K3Ca2Br7 in No. 4
functional: ML-r2SCAN+rVV10
hole mass: 8.0 m_e

HgCaBr4 in C2/m
functional: ML-r2SCAN+rVV10
hole mass: 1.61 m_e

Mg2CoTeO6 in No. 14
functional: ML-r2SCAN+U
hole mass: 7.9 m_e

Li5Cr2P5Se12S4 in P-1
functional: ML-r²SCAN
hole mass: 4.7 m_e

LaTeCl in No. 129
functional: ML-r2SCAN+rVV10
hole mass: 0.64 m_e

Ba3SrTiCoF12 in No. 3
functional: ML-r2SCAN+U
hole mass: 47 m_e

Cd7AlP16 in P1
functional: ML-r²SCAN
hole mass: 1.31 m_e

K2CeI6 in No. 225
functional: ML-r2SCAN+rVV10
hole mass: 1.43 m_e

RbFeSb2O7 in No. 2
functional: ML-r2SCAN+U
hole mass: 10.6 m_e

Fr3Cs3Ni4F14 in No. 139
functional: ML-r2SCAN+U
hole mass: 14.4 m_e

Rb2PtPo2 in No. 71
functional: ML-r2SCAN+rVV10
hole mass: 0.76 m_e

C26H32N6NiO8 in P-1
functional: ML-r²SCAN
hole mass: 15.6 m_e